These calculated values have been blurred a little, so none is exact.

For a system consisting of the 2D heterostructure SnS/Bi₂Te₂S (remark: this method failed a lab check: barrier for holes), the approximate r²SCAN+rVV10 with HSE06 band edges valence band offset Ev(Bi₂Te₂S) − Ev(SnS) is -0.2 eV.
The n-type barrier height obtained with approximate r²SCAN with HSE06 band edges for a ScB₁₂/GaN(10-10) Schottky contact (remark: this method failed its lab check) is 0.2 eV.
In the approximate r²SCAN+rVV10 with HSE06 band edges description of MoTe₂(0001) (P6₃/mmc) with a K₂PdCl₆(111) (Fm-3m) overlayer, the valence band offset Ev(K₂PdCl₆) − Ev(MoTe₂) is -1.40 eV.
For a complex of Zr substituting for Sc and Zr substituting for Sc in cubic scandium sesquioxide, the acceptor ionization energy (0/−) expected from approximate DFT-r2SCAN is 4.4 eV.
Using approximate DFT-r2SCAN, we find that the impurity energy at the interface relative to the Si interior for boron substituted for germanium or silicon at the interface of Si₀.₇₅Ge₀.₂₅ grown on Si(001) (sheet concentration of 1.69×10¹⁴ atoms/cm²) (remark: the alloy is an ordered stand-in) is about -0.1 eV.
This section concerns Si on Ga's site next to a vacancy of O in InGaZnO4 (P2/m, an ordered alloy), whose (3+/+) defect level above the top of the valence band in approximate DFT-HSE06 is about 2.88 eV.
Based on approximate DFT-r2SCAN, the impurity energy at the interface relative to the Ge interior for an interstitial bromine impurity at the film-substrate interface of GaAs on Ge(110) (sheet concentration of 1.46×10¹⁴ atoms/cm²) (remark: another sort of site lies lower) is estimated at about -0.35 eV.
Our approximate DFT-r2SCAN estimate of the Eb (C(O)²⁺ + Liᵢ⁺ -> (C(O)-Liᵢ)³⁺, energy cost of separating the pair) for a complex of a Li interstitial defect and C substituting for O in beta-gallium sesquioxide (C2/m, #12) (remark: the host may rearrange around C_O–Li_i(+3); the host may rearrange around C_O(+2)) is 0.14 eV.
The ideal work of separation (unrelaxed) for monolayer GaTe on Hf(0001) (remark: the sheet didn't stay whole), according to approximate r²SCAN+rVV10, is 1.6 J/m2.
The approximate r²SCAN (Ansatz, on VASP's structure, k points: 4) change in electron Schottky barrier height for sample 9 of the contact of amorphous Ti₀.₅₀(Si,Ge)0.50 on Si₀.₅Ge₀.₅ with Ge replaced by As at plane 5, site 3 (3 Ge and 1 Si neighbours) is -0.80 eV.
The Eb (C(O)⁻ + Ti(Al)⁰ -> (C(O)-Ti(Al))⁻, energy cost of separating the pair) that approximate DFT-HSE06 assigns to a complex of Ti substituting for Al and C substituting for O in α-aluminum(III) oxide is 1.5 eV.
If approximate DFT-r2SCAN is used for the interface between crystalline V₃Ag and Al₂O₃, with 7 interfacial O atoms per nm² (remark: a learned potential made the glass), the resulting work of separation W_sep without relaxation is 1.5 J/m2.
